Estimates, from a fitted model

# ML-estimated low-frequency dielectric constant; ML-estimated fundamental gap [eV]; ML-estimated modulus of rigidity [GPa]
RbBC3.76In0.24N4, 4.3 6.17 6.3
Zn₄AgP₃O₁₂, 8 4.30 37
SiNiN4O9, 4.7 3.55 20
Sr₂Ge(TiO₄)₂, 42 3.67 48
Dy₂SiTeO₄, 15 2.68 53
P₂Se₂O₉, 8 4.88 33
CSe₂ (carbon diselenide), 4.0 3.09 2.8
Ni₂CdC₂S₇, 10 1.78 20
Ba₀.₈Cu₀.₂HfO₃, 22 2.84 77
Sn₃PtO₈, 13 2.63 100
NNa, 8 1.56 20
HoSnNbO₆, 20 3.96 75
Ca₃Sr₂Ta₄O₁₅, 35 4.28 72
AgNdS2O8, 10 5.17 27
Y₂Te₃ (yttrium(III) telluride), 17 1.15 22
LiZnCrN₄, 12 1.65 45